{"formula": "barium(110)/rock salt-type titanium carbide (001) stack", "xc": "ML-r2SCAN+rVV10", "remark": "this method failed a lab check", "work of separation W_sep [J/m2]": 1.36}